-- ML-estimated electron effective mass of Cd0.1Hg0.9Te is 0.0288 m₀